Estimated by a model fitted to DFT

Task: estimate the ML-predicted r2SCAN+rVV10 result for IrSi(010) [Pnma] on top of HfW₂(111) [Fd3̄m].
Answer: ideal work of separation (W_sep) 5.1 J/m²

Task: estimate the ML-predicted r2SCAN+rVV10 result for NiSb₂(101) [Pnnm] on top of Ti₂AlC(0001) [P6₃/mmc].
Answer: ideal work of separation (W_sep) 3.22 J/m²

Task: estimate the ML-predicted r2SCAN+rVV10 result for RuIn₃(101) [P4₂/mnm] on top of BaTiO₃(112̄0) [R3m].
Answer: ideal work of separation (W_sep) 0.91 J/m²

Q: What does ML-predicted r2SCAN+rVV10 give for Cu(100) [Fm3̄m] on top of BaSrTi₂O₆(110) [I4mm] [perovskite (100)] (remark: this method failed a lab check: work of separation)?
A: The ideal work of separation (W_sep) is 1.42 J/m².

Task: estimate the ML-predicted r2SCAN+rVV10 result for Ni₃Si(100) [Pm3̄m] on top of NiSi(011) [Pnma].
Answer: ideal work of separation (W_sep) 4.18 J/m²

Q: What does ML-predicted r2SCAN+rVV10 give for Hf₅Si₃(0001) [P6₃/mcm] on top of Nd₂O₃(011̄1) [P3̄m1] (remark: this method failed a lab check: work of separation)?
A: The ideal work of separation (W_sep) is 1.95 J/m².

Task: estimate the ML-predicted r2SCAN+rVV10 result for Fd-3m LaPt2(110) on Fd-3m LaRh2(100).
Answer: ideal work of separation (W_sep) 2.94 J/m²

Task: estimate the ML-predicted r2SCAN+rVV10 result for TaB(010) [Cmcm] on top of CaBr₂(110) [Pnnm] (remark: this method failed a lab check: work of separation).
Answer: ideal work of separation (W_sep) 0.81 J/m²